Rough figures, taken from calculations and perturbed at random.

Turning to Li_i at the GaAs/Ge(110) heterointerface (1.46×10¹⁴/cm²), the approximate r2SCAN energy to move the dopant from the germanium interior to the GaAs interior amounts to about 0.15 eV.
Approximate r2SCAN impurity energy in bulk germanium relative to bulk silicon for H as an interstitial at the interface of Ge on Si(001) (1.69×10¹⁴ per cm²): 0.3 eV.
The approximate r2SCAN functional places the impurity energy difference (In0.5Ga0.5As bulk minus InP bulk) for the copper interstitial at the interface between In0.5Ga0.5As and the InP(001) substrate (1.43×10¹⁴/cm²) at -0.1 eV.
The table lists the approximate HSE06 energy to move the dopant from the silicon interior to the Si0.5Ge0.5 interior for H as an interstitial at the interface of Si0.5Ge0.5 on Si(110) (1.19×10¹⁴ per cm²) (remark: the alloy is an ordered stand-in) as about -0.04 eV.
Turning to H as an interstitial at the interface of Si0.5Ge0.5 on Si(001) (1.69×10¹⁴ per cm²) (remark: the alloy is an ordered stand-in), the approximate HSE06 energy to move the dopant from the silicon interior to the Si0.5Ge0.5 interior amounts to 0.21 eV.
The predicted impurity energy difference (In0.25Ga0.75N bulk minus GaN bulk) for a substitutional Zn impurity (Ga or In site) at the In0.25Ga0.75N/GaN(0001) interface (2.85×10¹⁴/cm²), using approximate r2SCAN, is about -0.17 eV.
In approximate HSE06, the energy to move the dopant from the silicon interior to the Si0.5Ge0.5 interior associated with H_i at the Si0.5Ge0.5/Si(110) heterointerface (1.19×10¹⁴/cm²) (remark: the alloy is an ordered stand-in) is 0.0 eV.
Applied to Te in place of Ge or Si at the interface of Ge on Si0.25Ge0.75(001) (1.59×10¹⁴ per cm²) (remark: the alloy is an ordered stand-in), approximate HSE06 gives the partitioning energy (bulk Ge minus bulk Si0.25Ge0.75) as about 0.05 eV.
With the approximate HSE06 functional, the impurity energy in bulk germanium relative to bulk silicon for C substituting for Ge or Si at the Ge/Si(001) heterointerface (1.69×10¹⁴/cm²) works out to 0.45 eV.
In approximate r2SCAN, the partitioning energy (bulk Si minus bulk Si0.75Ge0.25) associated with the Si/Si0.75Ge0.25(001) heterostructure with Sn replacing an interfacial Ge or Si atom (1.66×10¹⁴/cm²) (remark: the alloy is an ordered stand-in) is about 0.0 eV.
